Crystal, Functional, Density ρ [g/cm^3]
amorphous gallium-selenium (16 at.% Ga and 84 at.% Se), an ML model of a learned potential, 4.3